Neural-network predictions for possibly hypothetical materials (not calculations):

Calculations on a film of V(110) on LiNbO3(11−20) with ML-r²SCAN+rVV10 with HSE06 band edges yield an electron barrier of 0.7 eV.
Calculations on Cd(0001) on Sr-ended SrZrO3(010) (orthorhombic perovskite structure) with ML-r²SCAN+rVV10 with HSE06 band edges yield an electron barrier of 2.1 eV.
With ML-r²SCAN+rVV10 with HSE06 band edges, we obtain for a film of Ir(111) on Si2N2O(010) an electron barrier of 4.5 eV.
With ML-r²SCAN+rVV10 with HSE06 band edges, we obtain for a film of Fe(110) on Sr-terminated SrHfO3(010) an electron barrier of 1.9 eV.
With ML-r²SCAN+rVV10 with HSE06 band edges, we obtain for a film of Os(0001) on rutile-structured TiO2(101) an electron barrier of 0.8 eV.
With ML-r²SCAN+rVV10 with HSE06 band edges, we obtain for a film of Ir(111) on corundum-structured In2O3(01−12) an electron barrier of 0.2 eV.
With ML-r²SCAN+rVV10 with HSE06 band edges, we obtain for a film of Sb(0001) on Zr-terminated CaZrO3(010) an electron barrier of 3.0 eV.
Calculations on a film of Ag(111) on YPO4(100) with ML-r²SCAN+rVV10 with HSE06 band edges yield an electron barrier of 3.6 eV.
With ML-r²SCAN+rVV10 with HSE06 band edges, we obtain for a film of Bi(0001) on polar orthorhombic hafnia-structured ZrO2(110) an electron barrier of 2.6 eV.
With ML-r²SCAN+rVV10 with HSE06 band edges, we obtain for a film of Cr(110) on Sr-terminated SrSnO3(010) an electron barrier of 0.0 eV.
With ML-r²SCAN+rVV10 with HSE06 band edges, we obtain for a film of V(110) on Ca-terminated CaSnO3(010) an electron barrier of -0.1 eV.
With ML-r²SCAN+rVV10 with HSE06 band edges, we obtain for Tl(0001) on YF3(001) (β-YF3 structure) an electron barrier of 3.8 eV.